Surrogate-model predictions

When RuAl(110) [Pm-3m]/Re(10-11) [P63/mmc] is calculated with ML-r2SCAN+rVV10, the work of separation is 5.21 J/m².

We ran ML-r2SCAN+rVV10 on NaInS2(10-14) [R-3m]/CdTe(110) [F-43m] and found that its work of separation is 0.28 J/m².

We ran ML-r2SCAN+rVV10 on KErS2(10-14) [R-3m]/Te2O5(001) [P21] and found that its work of separation is 0.59 J/m².

We ran ML-r2SCAN+rVV10 on In2S3(001) [I41/amd]/Si(100) [Fd-3m] and found that its work of separation is 1.2 J/m².